Machine-learning estimates, not calculations

compound, theory, remark, interfacial work of separation [J/m2]
RuGe(100)/cubic hafnium oxide (110) junction, ML-predicted r²SCAN+rVV10, -, 1.36
beryllium(10-11)/neodymium oxychloride (001) junction, ML-predicted r²SCAN+rVV10, this method failed a lab check: work of separation, 0.31
Ti6O(0001)/Pd13Te3(111) junction, ML-predicted r²SCAN+rVV10, -, 4.53
Zr3Al3C5(0001)/diplatinum silicide (101) junction, ML-predicted r²SCAN+rVV10, -, 3.09
cobalt monosilicide (110)/niobium gallium carbide (10-10) junction, ML-predicted r²SCAN+rVV10, -, 2.69
Pm-3m FeCo(110) on Pnma LaAsTe(101), ML-predicted r²SCAN+rVV10, this method failed a lab check: work of separation, 1.44
I41/a CaWO4(001) on I41/a SrWO4(001), ML-predicted r²SCAN+rVV10, -, 1.46
P4/mmm PdHg(101) on Pnnm CuSe2(101), ML-predicted r²SCAN+rVV10, -, 0.99